Surrogate-model predictions

cubic InP(100)/SnSe(010) (Cmcm) interface; ML-r²SCAN+rVV10; interface separation energy 0.6 J/m²